Surrogate-model predictions

Sr(001) on ReO3(110) (rhenium trioxide structure)
functional: ML-predicted r2SCAN+rVV10
remark: this method has passed no lab check, and failed one on pairs that react
work of separation: 2.2 J/m²

face-centered cubic Pd(110) on top of orthorhombic BaSiN₂(010)
functional: ML-predicted r2SCAN+rVV10
remark: this method failed a lab check: work of separation
work of separation: 1.2 J/m²

B1 KF(100) on top of tetragonal LaOCl(001)
functional: ML-predicted r2SCAN+rVV10
work of separation: 0.2 J/m²

bct In(101) on top of orthorhombic ScGe₂(021)
functional: ML-predicted r2SCAN+rVV10
work of separation: 1.3 J/m²